Machine-learning estimates, not calculations

According to ML-predicted r2SCAN+rVV10, a TiSi2 (010) [Cmcm]/tetragonal Nb3Si (100) stack has a work of interfacial separation of 3.97 J m-2.

At the ML-predicted r2SCAN+rVV10 level, a trigonal HfS2 (0001)/hexagonal K3Bi (0001) stack shows a work of interfacial separation of 0.64 J m-2.

According to ML-predicted r2SCAN+rVV10, Cmcm Pd3Te2(110) on P41212 TeO2(110) (remark: this method failed a lab check: work of separation) has a work of interfacial separation of 0.75 J m-2.

According to ML-predicted r2SCAN+rVV10, I4/mcm Ta2Ni(101) on P-6m2 WC(10-11) has a work of interfacial separation of 5.33 J m-2.

At the ML-predicted r2SCAN+rVV10 level, Ni(001) on Y2O3(110) (bixbyite structure) (remark: this method failed a lab check: a work of adhesion's change between two substrates) shows a work of separation (WoS) of 1.66 J m-2.

At the ML-predicted r2SCAN+rVV10 level, a fcc Cu (110)/trigonal BeF2 (10-10) stack (remark: this method failed a lab check: work of separation) shows a work of interfacial separation of 0.58 J m-2.

At the ML-predicted r2SCAN+rVV10 level, a cubic LaPb3 (100)/antifluorite K2Te (111) stack (remark: this method failed a lab check: work of separation) shows a work of interfacial separation of 0.39 J m-2.

According to ML-predicted r2SCAN+rVV10, a hexagonal Pt2Si3 (0001)/cubic SiC2N4 (110) stack (remark: this method failed a lab check: work of separation) has a work of interfacial separation of 0.8 J m-2.

According to ML-predicted r2SCAN+rVV10, a spinel Mg2GeO4 (110)/cubic Rb2Te (110) stack has a work of interfacial separation of 1.2 J m-2.

According to ML-predicted r2SCAN+rVV10, a tetragonal SrGa4 (101)/L21 Co2FeAl (100) stack has a work of interfacial separation of 3.34 J m-2.

According to ML-predicted r2SCAN+rVV10, a trigonal Ta2C (10-10)/tetragonal NbPd3 (001) stack has a work of interfacial separation of 5.74 J m-2.

At the ML-predicted r2SCAN+rVV10 level, Rh(111) on SrVO3(110) (cubic perovskite structure) (remark: this method has passed no lab check, and failed one on pairs that react) shows a work of separation (WoS) of 1.42 J m-2.

At the ML-predicted r2SCAN+rVV10 level, a hexagonal La (0001)/rhombohedral Bi2Te3 (0001) stack (remark: this method failed a lab check: work of separation) shows a work of interfacial separation of 1.89 J m-2.

According to ML-predicted r2SCAN+rVV10, a triclinic HfZrO4 (001) [baddeleyite (001)]/pyrochlore La2Sn2O7 (100) stack has a work of interfacial separation of 2 J m-2.

At the ML-predicted r2SCAN+rVV10 level, a Cu3Au-type PaIr3 (110)/fcc Cu (110) stack shows a work of interfacial separation of 3.82 J m-2.

According to ML-predicted r2SCAN+rVV10, R-3m RbSmO2(10-14) on Pn-3m Cu2O(110) has a work of interfacial separation of 1.27 J m-2.